# Values estimated by a neural network for real and hypothetical materials (not first-principles results)

At the ML-r²SCAN level, Cr$_{6}$AsPN$_{4}$ in P6$_{3}$/mmc shows a resistivity times mean free path along best axis of 24.6 ×10⁻¹⁶ Ω m².